Surrogate-model predictions

orthorhombic CsS(011) grown on chalcopyrite ZnSnSb2(101) was studied in ML-r²SCAN+rVV10, where its ideal work of separation (W_sep) equals 0.4 J/m².